Estimates for ideal, clean interfaces

film of Co₂MnSn(110) on ZrS(001) by ML-estimated r2SCAN+rVV10 -> ideal work of separation (W_sep) 1.57 J/m²
film of K₂SO₄(100) on trigonal Pr₂O₃(0001) by ML-estimated r2SCAN+rVV10 -> ideal work of separation (W_sep) 0.49 J/m²
film of TaTe₄(100) on RhSi(100) by ML-estimated r2SCAN+rVV10 -> ideal work of separation (W_sep) 0.98 J/m²
P4/mmm PdHg(110) on I41/amd Mo2N(100) by ML-estimated r2SCAN+rVV10 -> ideal work of separation (W_sep) 2.77 J/m²
film of orthorhombic SrZrO₃(010) on CoAl₂O₄(100) by ML-estimated r2SCAN+rVV10 -> ideal work of separation (W_sep) 2.34 J/m²
Imm2 Cu2GeTe3(010) on I-42d CuInSe2(110) by ML-estimated r2SCAN+rVV10 (remark: this method failed a lab check: work of separation) -> ideal work of separation (W_sep) 0.96 J/m²
P4/mmm TaRu(111) on P63/mcm Hf5Ge3(10-10) by ML-estimated r2SCAN+rVV10 -> ideal work of separation (W_sep) 4.47 J/m²
TiSi₂(001) (C54 type) covered by Pt₃Sn(111) by ML-estimated r2SCAN+rVV10 (remark: this method has passed no lab check, and failed one on pairs that react) -> separation work 3.69 J/m²